Surrogate-model predictions

When Cmcm Hf3AlN(001) on P63/mmc Zr(0001) is calculated with ML-predicted r2SCAN+rVV10, the ideal work of separation is 3.89 J/m². When the Hf2Te(100)/Cs2TeCl6(110) interface is calculated with ML-predicted r2SCAN+rVV10 (remark: this method failed a lab check: work of separation), the ideal work of separation is 1.08 J/m². When Fm-3m MgS(100) on Pnma CsPbBr3(010) is calculated with ML-predicted r2SCAN+rVV10, the ideal work of separation is 0.42 J/m². We ran ML-predicted r2SCAN+rVV10 on the TiN(100)/CrN(100) interface (remark: this method failed a lab check: work of separation) and found that its ideal work of separation is 4.05 J/m². When the ZrS(001)/SiS2(010) interface is calculated with ML-predicted r2SCAN+rVV10 (remark: this method failed a lab check: work of separation), the ideal work of separation is 0.34 J/m². We ran ML-predicted r2SCAN+rVV10 on the CoPt(101)/Mg3Sb2(0001) interface (remark: this method failed a lab check: work of separation) and found that its ideal work of separation is 1.91 J/m². When the BeS(110)/AlAs(110) interface is calculated with ML-predicted r2SCAN+rVV10, the ideal work of separation is 0.27 J/m². We ran ML-predicted r2SCAN+rVV10 on the Nb3Te(111)/FeNi3(111) interface and found that its ideal work of separation is 3.56 J/m².